Rough figures, taken from calculations and perturbed at random

4H-SiC, substitutional boron on the silicon site adjacent to substitutional vanadium on the silicon site by approximate HSE06 -> binding energy E_b for Fermi energy at the valence band edge (positive means attraction) 0.06 eV
monoclinic HfO2, nearest-neighbour pair of Ca occupying one Hf site and Zr at a site normally held by Hf by approximate HSE06 -> binding energy of the -2 complex -0.21 eV
wurtzite GaN, P on N's site next to a vacancy of N by approximate HSE06 -> defect-pair binding energy for P_N(0) + v_N(+3) → P_N–v_N(+3) 0.1 eV